Nb3Si on amorphous HfO2 with 4.5 O/nm² between them; ML-r2SCAN meta-GGA (remark: a learned potential made the glass); W_sep (unrelaxed) 3.27 J m⁻²
La2Pb2GeO7 (2 0 1) (P-42_1m, no. 113), from the bulk band edges; ML-HSE06 hybrid DFT; ionization potential (IP) 5.92 eV
Zr2Se2S (1 0 1) (P2_1/m, no. 11); ML-r2SCAN meta-GGA; work function 4.38 eV
YIr2 on ZnO(000-1); ML-r2SCAN meta-GGA; specific interfacial energy -2.48 J m⁻²